Surrogate-model predictions

At the ML-predicted r2SCAN+rVV10 level, Pnma SrCaSi(001) on Cmc21 Zn2PN3(100) shows a work of separation of 1.4 J m⁻².